{"compound": "Al (111) on an orthorhombic LuLaO3 (110) substrate", "method": "ML-r2SCAN+rVV10", "remark": "this method failed a lab check", "separation work [J/m2]": 1.27}
{"compound": "scandia", "space_group": "Ia-3", "system": "hydrogen interstitial defect (H_i)", "method": "an ML model of the study of a defect (r2SCAN, against HSE06's band edges)", "remark": "further charges may be stable", "E_f(defect) at EF = (EV + EC)/2 for the most favorable chemical potentials [eV]": 1.04}
{"compound": "Pt3La/ZrO2 stack, with 2 O/nm² at the interface", "method": "ML-r2SCAN", "remark": "a learned potential made the glass; this method failed a lab check", "metal gate effective work function [eV]": 4.44}
{"compound": "CaHgBe2F8", "space_group": "I-4", "method": "ML-r2SCAN", "average electron effective mass [m₀]": 0.82}
{"compound": "TiN (001) in contact with spinel-structured MgAl2O4 (001)", "method": "ML-r2SCAN+rVV10 with HSE06 band edges", "electron injection barrier [eV]": 2.08}
{"compound": "Y", "space_group": "P6/mmm", "system": "dilute Ag solute", "method": "ML-r2SCAN", "dissolution energy from the elemental solute [eV]": -0.14}
{"compound": "Ba2Ag3Al", "space_group": "Fmmm", "method": "ML-r2SCAN", "bulk modulus B [GPa]": 35.8}
{"compound": "Ir3Pt/HfSiO4 stack", "method": "ML-r2SCAN", "remark": "a learned potential made the glass; this method failed a lab check", "metal gate effective work function [eV]": 5.26}
{"compound": "RaAt2", "space_group": "Fm-3m", "method": "ML-r2SCAN+rVV10", "formation energy per atom [eV per atom]": -1.80}
{"compound": "YIn3O6", "space_group": "P21/m", "system": "single In ↔ Y site swap, charge: 0", "method": "ML-r2SCAN", "site-exchange energy for two neighboring atoms [eV]": 0.85}
{"compound": "BeIr2S4", "space_group": "Fd-3m", "method": "ML-r2SCAN", "shear modulus μ [GPa]": 69}
{"compound": "Cu4Au3Al(101) slab", "space_group": "Immm", "method": "ML-RPBE", "RPBE-calculated hydrogen adsorption energy ΔE_H* [eV]": -0.03}